Calculated results with some random noise added

approximate HSE06 run on wurtzite GaN, In-on-Ga substitution as a nearest neighbour of the V_Ga defect (remark: In_Ga–v_Ga can rearrange into a lower defect) finished: location of ε(0/-1) above the valence band edge = 1.48 eV
approximate HSE06 run on α-Al2O3, C on O's site next to Si on Al's site finished: energy of the 0/-1 transition above the valence band top = 4.8 eV
approximate HSE06 run on cubic Y2O3, complex of a zirconium atom occupying an yttrium site and the oxygen vacancy (remark: at or just beyond a band edge in HSE06) finished: location of ε(-2/-3) above the valence band edge = 5.66 eV
approximate HSE06 run on polar orthorhombic HfO2, F_O substitution paired with La substituting for Hf (remark: the host may rearrange around F_O–La_Hf(+2)) finished: transition level above valence band (+2/+1) = 0.46 eV